Estimates for ideal, clean interfaces

Calculations on a CsCl-type SmRh(111)/C40 TaGe$_{2}$(0001) junction with ML-predicted r²SCAN+rVV10 yield a work of separation (WoS) of 3.39 J m⁻².

Calculations on a tetragonal Co$_{2}$B(101)/tetragonal SnO$_{2}$(100) junction with ML-predicted r²SCAN+rVV10 (remark: this method failed a lab check: work of separation) yield a work of separation (WoS) of 2.12 J m⁻².

With ML-predicted r²SCAN+rVV10, we obtain for a trigonal NiTe$_{2}$(0001)/cubic LaPd$_{3}$(111) junction a work of separation (WoS) of 1.61 J m⁻².

Calculations on P6/mmm TaB2(0001) on P63/mmc MoTe2(0001) with ML-predicted r²SCAN+rVV10 (remark: this method failed a lab check: work of separation) yield a work of separation (WoS) of 1.69 J m⁻².

Calculations on a rhombohedral ZnTiO$_{3}$(0001)/trigonal CaMg$_{2}$As$_{2}$(0001) junction with ML-predicted r²SCAN+rVV10 yield a work of separation (WoS) of 1.5 J m⁻².

Calculations on a cubic SnF$_{3}$(100)/tetragonal Ba$_{2}$CaWO$_{6}$(110) junction with ML-predicted r²SCAN+rVV10 yield a work of separation (WoS) of 1.51 J m⁻².

With ML-predicted r²SCAN+rVV10, we obtain for a tetragonal SnO$_{2}$(101)/palmierite-type Ba$_{3}$P$_{2}$O$_{8}$(0001) junction a work of separation (WoS) of 0.57 J m⁻².

With ML-predicted r²SCAN+rVV10, we obtain for a tetragonal TiH$_{2}$(101)/rosiaite-type PbSb$_{2}$O$_{6}$(11$\bar{2}$0) junction (remark: this method failed a lab check: work of separation) a work of separation (WoS) of 2.66 J m⁻².

With ML-predicted r²SCAN+rVV10, we obtain for a rhombohedral PtTe(0001)/orthorhombic SrGa$_{2}$Te$_{4}$(010) junction (remark: this method failed a lab check: work of separation) a work of separation (WoS) of 0.42 J m⁻².

With ML-predicted r²SCAN+rVV10, we obtain for a cubic RuAl(100)/tetragonal CsAgO(110) junction (remark: this method failed a lab check: work of separation) a work of separation (WoS) of 1.28 J m⁻².

Calculations on P-3m1 TiTe2(0001) on P63/mmc Hf2S(10-12) with ML-predicted r²SCAN+rVV10 yield a work of separation (WoS) of 1.95 J m⁻².

With ML-predicted r²SCAN+rVV10, we obtain for a tetragonal HfO$_{2}$(001)/sillenite Bi$_{12}$GeO$_{20}$(100) junction a work of separation (WoS) of 1.52 J m⁻².

With ML-predicted r²SCAN+rVV10, we obtain for a cubic CoSi$_{2}$(110)/cubic NaCl(100) junction (remark: this method failed a lab check: work of separation) a work of separation (WoS) of 0.33 J m⁻².

Calculations on a cubic Pd$_{3}$Sn(100)/CsCl-type TbZn(110) junction with ML-predicted r²SCAN+rVV10 yield a work of separation (WoS) of 3.75 J m⁻².

With ML-predicted r²SCAN+rVV10, we obtain for a hexagonal TiB$_{2}$(10$\bar{1}$2)/loellingite FeAs$_{2}$(101) junction (remark: this method failed a lab check: work of separation) a work of separation (WoS) of 3.1 J m⁻².

Calculations on C2/m CoGe(001) on P63/mmc Ti3AlC2(0001) with ML-predicted r²SCAN+rVV10 yield a work of separation (WoS) of 4.24 J m⁻².

With ML-predicted r²SCAN+rVV10, we obtain for a L12 VRh$_{3}$(111)/hexagonal K$_{3}$Bi(0001) junction (remark: this method failed a lab check: work of separation) a work of separation (WoS) of 1.29 J m⁻².

Calculations on a hexagonal AuSn(10$\bar{1}$1)/D0a TaNi$_{3}$(010) junction with ML-predicted r²SCAN+rVV10 yield a work of separation (WoS) of 3.57 J m⁻².

Calculations on an orthorhombic PdS$_{2}$(001)/orthorhombic Sb$_{2}$S$_{3}$(100) junction with ML-predicted r²SCAN+rVV10 yield a work of separation (WoS) of 0.27 J m⁻².

Calculations on a cubic Fe(100)/half-Heusler YNiSb(110) junction with ML-predicted r²SCAN+rVV10 (remark: this method failed a lab check: work of separation) yield a work of separation (WoS) of 2.6 J m⁻².

Calculations on a tetragonal Hf$_{2}$Ge(112)/fcc Rh(110) junction with ML-predicted r²SCAN+rVV10 yield a work of separation (WoS) of 5.34 J m⁻².

Calculations on Fm-3m Ac(110) on Fm-3m Al(100) with ML-predicted r²SCAN+rVV10 yield a work of separation (WoS) of 1.66 J m⁻².

Calculations on a cubic Cu$_{3}$TaS$_{4}$(110)/tetragonal Si$_{3}$Ge(112) [diamond structure (110)] junction with ML-predicted r²SCAN+rVV10 yield a work of separation (WoS) of 1.17 J m⁻².

Calculations on a cubic RuAl(111)/CrB-type TaB(010) junction with ML-predicted r²SCAN+rVV10 yield a work of separation (WoS) of 5.71 J m⁻².